A fitted model's guesses for possibly hypothetical materials (not first-principles results):

ML-r2SCAN+rVV10 predicts that NbS2/single-layer GaTe has an unrelaxed separation energy per unit area of 0.3 J/m².
ML-r²SCAN predicts that Cs5Cu3Te12W3Au2 (#82) has a low-frequency dielectric constant of 10.
ML-r²SCAN predicts that Ti6NbPt5 intermetallic (#10) has a formation enthalpy of -0.8 eV atom⁻¹.
ML-r²SCAN gives a (111)-oriented surface of mercury gallium selenide (HgGa4Se3) (#13) a WF of 4.4 eV.